# A fitted model's guesses for materials that may not exist (not first-principles results)

## KGaMo2O8 (110) [C2/c], from the bulk band edges
ML-DFT-HSE06 results
ionization energy: 9.25 eV

## FeCoNi6 (102) [P4/mmm]
ML-DFT-r2SCAN results
work function: 4.74 eV

## C16H11NOS [Cc]
ML-DFT-HSE06 results
estimated band gap: 3.21 eV

## Li2Cd5SiTe8 [P1]
ML-DD-RSH-CAM with spin-orbit coupling results
estimated band gap: 2.04 eV